Surrogate-model predictions

Q: What does ML-r2SCAN+rVV10 give for Fm-3m Au(100) on Cmcm Y3Ge4(001)?
A: The work of separation is 2.44 J/m².

Q: What does ML-r2SCAN+rVV10 give for HfO2(010) [Pbca] on K2Se(110)?
A: The work of separation is 0.89 J/m².

Task: estimate the ML-r2SCAN+rVV10 result for NbC(100) on Bi2O2Te(101) (remark: this method failed a lab check: work of separation).
Answer: work of separation 0.76 J/m²

Q: What does ML-r2SCAN+rVV10 give for Ag2F(01-11) on MoB(001)?
A: The work of separation is 2.23 J/m².

Q: What does ML-r2SCAN+rVV10 give for CuAu(101) on SrHfO3(001) (orthorhombic perovskite structure) (remark: this method failed a lab check: a work of adhesion's change between two substrates)?
A: The work of separation is 1.05 J/m².

Q: What does ML-r2SCAN+rVV10 give for P6/mmm YSi2(11-20) on I4/mmm Ba2PbO4(112) (remark: this method failed a lab check: work of separation)?
A: The work of separation is 2.42 J/m².

Task: estimate the ML-r2SCAN+rVV10 result for WN(10-10) on bcc W(110).
Answer: work of separation 3.56 J/m²

Task: estimate the ML-r2SCAN+rVV10 result for Pt(110) on orthorhombic SrZrO3(101) (remark: this method failed a lab check: work of separation).
Answer: work of separation 2.22 J/m²

Task: estimate the ML-r2SCAN+rVV10 result for BaSrTi2O6(110) [perovskite (100)] on AlP(100).
Answer: work of separation 1.84 J/m²

Q: What does ML-r2SCAN+rVV10 give for ScAl3(100) on Mo2B(001)?
A: The work of separation is 4.59 J/m².

Q: What does ML-r2SCAN+rVV10 give for LiZn(100) on Zr2Ni(101)?
A: The work of separation is 2.24 J/m².

Task: estimate the ML-r2SCAN+rVV10 result for MnPt(101) on ScRh3(111).
Answer: work of separation 4.29 J/m²